Recall: the ML-estimated coefficient of linear thermal expansion of LaCr0.76Mg0.24O3 is 10.1 ppm/°C. Cs2SmO3 sample notes — ML-estimated heat of formation should be -2.38 eV/atom.